Crystal	Symmetry	Method	Minimum unscreened ħω_p over polarizations [eV]
MnNb2Pd	I4/mmm, no. 139	ML-r²SCAN	3.70